Machine-learning estimates for materials that may not exist.

ML-r2SCAN run on Ga-Ni-Pt compound Ga₈Ni₃Pt₂ [I4/mmm], neutral vacancy on the Pt sublattice (V(Pt)), Pt-rich finished: defect formation energy = 1.81 eV
ML-r2SCAN run on barium molybdenum oxide Ba₂Mo₃O₉ [P3m1], neutral vacancy on the Ba sublattice (V(Ba)), Ba-rich finished: defect formation energy = 5.69 eV
ML-r2SCAN+rVV10 run on Sr₄Sb₂Te [I4̄2d], neutral vacancy on the Te sublattice (V(Te)), Te-rich finished: defect formation energy = 4.62 eV
ML-r2SCAN+U run on Ag₆BaHf₂Ti₆O₂₀ [R3̄], neutral vacancy on the O sublattice (V(O)), O-rich finished: defect formation energy = 4.01 eV